Surrogate-model predictions

With ML-predicted r2SCAN+rVV10, we obtain for P63/mmc Sr(10-11) on Pnma Fe3C(010) a work of interfacial separation of 1.8 J m⁻². With ML-predicted r2SCAN+rVV10, we obtain for TaIr3(100)/Hf5Ge3(10-10) a work of interfacial separation of 5.67 J m⁻². Calculations on Pmn21 Cu2HgSiS4(110) on I41/amd LuVO4(110) with ML-predicted r2SCAN+rVV10 yield a work of interfacial separation of 0.47 J m⁻². Calculations on Nb3B4(001)/Ta2B(101) with ML-predicted r2SCAN+rVV10 yield a work of interfacial separation of 5.03 J m⁻². With ML-predicted r2SCAN+rVV10, we obtain for MoO3(100) with a Be(0001) overlayer (remark: this method failed a lab check: a work of adhesion's change between two substrates) a work of separation (WoS) of 2.58 J m⁻². With ML-predicted r2SCAN+rVV10, we obtain for Au(100)/TiSi(001) a work of interfacial separation of 2.69 J m⁻². Calculations on MgAu(100)/Co2Si(100) with ML-predicted r2SCAN+rVV10 yield a work of interfacial separation of 3.26 J m⁻². Calculations on Ag(001) on OsO2(110) (rutile structure) with ML-predicted r2SCAN+rVV10 (remark: this method has passed no lab check, and failed one on pairs that react) yield a work of separation (WoS) of 1.48 J m⁻². Calculations on Mo3Si(110)/Lu2Ti2O7(110) with ML-predicted r2SCAN+rVV10 (remark: this method failed a lab check: work of separation) yield a work of interfacial separation of 1.74 J m⁻². Calculations on Im-3m Nb(110) on Im-3m Mo(100) with ML-predicted r2SCAN+rVV10 yield a work of interfacial separation of 4.78 J m⁻². With ML-predicted r2SCAN+rVV10, we obtain for R-3c LaAlO3(11-20) on F-43m SiC(110) a work of interfacial separation of 3.3 J m⁻². Calculations on TaNi2(110)/V3B4(110) with ML-predicted r2SCAN+rVV10 yield a work of interfacial separation of 4.96 J m⁻².